ML estimates (not first-principles results)

Task: estimate the ML-r2SCAN+rVV10 with HSE06 band edges result for Ru(0001) on NaF(110) (rock salt structure).
Answer: barrier height ΦBn 3.56 eV

Task: estimate the ML-r2SCAN+rVV10 result for the (110) surface of pucherite (VBiO4).
Answer: valence band maximum below the vacuum level 7.05 eV